Neural-network predictions (not first-principles results):

amorphous Sr23.5Si14.9Ta4.3O44.2N13.2 by an ML model of a learned potential → dens. 4.4 g cm⁻³
hexagonal AlN (P63mc, No. 186), Be-on-Al substitution by an ML model of the study of a defect (r2SCAN, against HSE06's band edges) (remark: further charges may be stable) → defect formation enthalpy at mid-gap EF under the growth conditions most favourable to the defect 1.1 eV